# Machine-learning estimates for materials that may not exist (not calculations)

[ML-r2SCAN+rVV10] hexagonal Nb5N6(10-10)/rock-salt MgO(100) interface (remark: this method failed a lab check): work of separation = 1.68 J/m²
[ML-r2SCAN+rVV10] WC-type MoP(10-10)/tetragonal MgF2(110) interface (remark: this method failed a lab check): work of separation = 0.35 J/m²
[ML-r2SCAN+rVV10] orthorhombic YSi(001)/orthorhombic BaNb2O6(021) interface (remark: this method failed a lab check): work of separation = 1.26 J/m²
[ML-r2SCAN+rVV10] hexagonal SrPd5(10-10)/hexagonal SrTa4O11(10-12) interface (remark: this method failed a lab check): work of separation = 1.64 J/m²